Estimates, from a fitted model

Columns: ML-estimated highest phonon frequency [wavenumbers]; ML-estimated thermal expansion coefficient [10⁻⁶/K]
BaPb(SiO3)3: 1100, 4.1
Fe₄Nb₂Se₉ (space group #165): 300, 16.2
La₂Mn₀.₇Fe₀.₃TeO₆: 720, 10.6
Cs₂KScF₆: 490, 28.2
Sn2Bi2Se5: 180, 16.1
NaFe(SO₄)₂: 1300, 13.8
Ca₂V₀.₇₃P₁.₂₇O₇: 1100, 7.7
LiSm₄AuO₈: 660, 11.6